A fitted model's guesses (not first-principles results)

BaAmP2O8 [C2/c, No. 15] was studied in ML-r²SCAN, where its estimated band gap equals 0.63 eV.
SrNb2O6 [Pbcn] was studied in ML-r²SCAN, where its estimated band gap equals 4.36 eV.
HfW3Cl10 [I-4m2] was studied in ML-r2SCAN+rVV10, where its estimated band gap equals 3.08 eV.
Within ML-r2SCAN+rVV10, HgAl4As4S [Cm] is found to have an estimated band gap of 1.72 eV.
Within ML-r²SCAN, MoAlGaBeN4 [Pc, No. 7] is found to have an estimated band gap of 1.24 eV.
Within ML-r²SCAN, Re2CrAlHf2 [P-4m2, No. 115] is found to have an estimated band gap of 0.00 eV.
Within ML-r2SCAN+U, Cs2V4O9 [P42/m] is found to have an estimated band gap of 2.20 eV.
Within ML-r²SCAN, Sr3Si2S2 [P2_1/m, No. 11] is found to have an estimated band gap of 0.97 eV.
Within ML-r2SCAN+rVV10, MnSbS3 [Pnma, No. 62] is found to have an estimated band gap of 0.03 eV.
Within ML-r²SCAN, Sr2Lu2O5 [Pnma] is found to have an estimated band gap of 3.26 eV.
Within ML-r²SCAN, OsCdRa2O6 [C2/c, No. 15] is found to have an estimated band gap of 0.14 eV.
PtScTlO3 [C2/m, No. 12] was studied in ML-r²SCAN, where its estimated band gap equals 0.52 eV.
Within ML-r²SCAN, MnTi6C6N [R-3, No. 148] is found to have an estimated band gap of 0.00 eV.
Within ML-r²SCAN, Rh9Pt5Ni3Al15 [Amm2, No. 38] is found to have an estimated band gap of 0.00 eV.
NaAg3Ti2Se6 [Cm] was studied in ML-r2SCAN+rVV10, where its estimated band gap equals 0.53 eV.
BaGa4Se7 (BGSe) [Pmn2_1, No. 31] was studied in ML-r²SCAN, where its estimated band gap equals 2.24 eV.
Within ML-r²SCAN, ZnHf4C2As [P-6m2, No. 187] is found to have an estimated band gap of 0.00 eV.
Ni5TlLa2Ba3P8 [Pmm2, No. 25] was studied in ML-r²SCAN, where its estimated band gap equals 0.00 eV.
Within ML-r²SCAN, AlRhNiHf [F-43m, No. 216] is found to have an estimated band gap of 0.00 eV.
Within ML-r2SCAN+rVV10, KAcHfTe3 [P21/m] is found to have an estimated band gap of 0.00 eV.
Within ML-r2SCAN+U, VSi2Sn6O24 [C2/m, No. 12] is found to have an estimated band gap of 1.17 eV.
Within ML-r²SCAN, PdZn2F6 [P-31m, No. 162] is found to have an estimated band gap of 2.26 eV.
CuPd5Rh4 [Im-3m, No. 229] was studied in ML-r²SCAN, where its estimated band gap equals 0.00 eV.
ZnNi4Co3 [I4/mmm, No. 139] was studied in ML-r²SCAN, where its estimated band gap equals 0.00 eV.